crystal	symmetry	case	theory	remark	result
Ga0.125Al0.875As/In0.0625Ga0.9375As0.1875P0.8125 heterojunction, (001) orientation, at the in-plane lattice constant of GaAs	-	-	ML-HSE06+SOC	this method failed a lab check	conduction band offset E_c(In0.0625Ga0.9375As0.1875P0.8125) − E_c(Al0.875Ga0.125As) 0.00 eV
(010)-oriented O4Pb2Te surface	Fddd	-	ML-r2SCAN+rVV10	-	surface energy γ 0.35 J m-2
monolayer InSe on ZrC(100)	-	-	ML-r2SCAN+rVV10	-	rigid work of separation 0.48 J m-2
aluminum vanadium rhodium oxide Al2V3Rh3O15	Pna21	(100) facet, from the bulk band edges	ML-r2SCAN+U	-	ionization potential (IP) 6.78 eV
Al-Pt-Mg compound AlPt12Mg3	P4/mmm	-	ML-r²SCAN	-	B_0 218 GPa
GaSb0.25As0.75/InP0.875As0.125 heterojunction, (001) orientation, at the in-plane lattice constant of InP	-	-	ML-HSE06+SOC	this method failed a lab check	valence band offset E_v(GaAs0.75Sb0.25) − E_v(InAs0.125P0.875) 0.65 eV
amorphous SiO2/HfO2 with an oxide layer of 50% Nb and 50% Tm	-	-	ML-r²SCAN	a learned potential made the glass; this method failed a lab check; the HfO2 is largely crystalline	threshold voltage shift ΔV_th -0.078 V
non-crystalline Si0.75Ti0.16Y0.09O1.96	-	-	an ML model of a learned potential	-	density 2.56 g cm⁻³
Y-Th-Mg compound Y3Th2Mg9	Immm	-	ML-r²SCAN	-	formation enthalpy -0.03 eV atom⁻¹
(20-1)-oriented N16SiTi11 surface	Pm	-	ML-r²SCAN	-	surface energy γ 1.31 J m-2
LaIr5 on 3C-SiC(110)	-	-	ML-r2SCAN with HSE06 band edges	this method failed a lab check	Schottky barrier to the conduction band 0.54 eV
Sr2AlGeRu2O10	P2/c	O vacancy	ML-HSE06	further charges may be stable	E(+1/0) - E_VBM 1.19 eV
I4/mmm Pa(110) on P-4m2 InGaP2(100) [zincblende (110)]	-	-	ML-r2SCAN+rVV10	this method failed a lab check	work of separation 2.33 J m-2
Lu7ScGe7Se19	Fm-3m	-	ML-r²SCAN	-	ε_s 47.0
Y-Al-Ga compound YAl2Ga2	P4/nmm	-	ML-r²SCAN	-	predicted E_g 0.00 eV
K6HgSe4	P63mc	-	ML-r2SCAN+rVV10	-	B_0 20.3 GPa